Estimates for ideal, clean interfaces

According to ML-estimated r2SCAN+rVV10, β-W(100) deposited on HfB12(100) has a work of separation of 7.26 J/m².
At the ML-estimated r2SCAN+rVV10 level, c-BN(100) deposited on GeS(001) shows a work of separation of 1.97 J/m².
At the ML-estimated r2SCAN+rVV10 level, Cmcm ZrSi2(021) on Pm-3m YMg(110) shows a work of separation of 2.96 J/m².
According to ML-estimated r2SCAN+rVV10, ZrTe3(001) deposited on YScO3(001) (remark: this method failed a lab check: work of separation) has a work of separation of 0.55 J/m².
At the ML-estimated r2SCAN+rVV10 level, ZrTe3(001) deposited on InGaO3(11-20) (remark: this method failed a lab check: work of separation) shows a work of separation of 0.42 J/m².
According to ML-estimated r2SCAN+rVV10, In(101) deposited on LiPd(10-10) has a work of separation of 2.63 J/m².
At the ML-estimated r2SCAN+rVV10 level, Fm-3m Th(100) on Ibam V6Si5(010) shows a work of separation of 3.09 J/m².
According to ML-estimated r2SCAN+rVV10, Ga(111) deposited on BaF2(110) (remark: this method failed a lab check: work of separation) has a work of separation of 0.61 J/m².
At the ML-estimated r2SCAN+rVV10 level, I4/mmm Ca4As2O(001) on I4/mmm Rb2CaH4(001) shows a work of separation of 0.7 J/m².
According to ML-estimated r2SCAN+rVV10, P63/mmc Ti2AlC(0001) on Pm-3m ScRh3(110) has a work of separation of 5.28 J/m².
According to ML-estimated r2SCAN+rVV10, In(101) deposited on LaAsTe(001) (remark: this method failed a lab check: work of separation) has a work of separation of 0.85 J/m².
According to ML-estimated r2SCAN+rVV10, TaNi3(100) deposited on TaSi2(10-11) has a work of separation of 4.25 J/m².